* Li3Gd15V2Cu2 (I4mm, #107): ML-DFT (r2SCAN) imaginary part of the interband dielectric function at 1.5 eV 23.6
* Sc2HfPt4Ge2Si2 (Immm): ML-DFT (r2SCAN) RMS Fermi velocity 3.61 ×10⁵ m/s
* Hf8NiSn2 (Immm, #71): ML-DFT (r2SCAN) K/G 2.19
* BeTe2S (Pnma, #62): ML-r²SCAN+rVV10 C33 45 GPa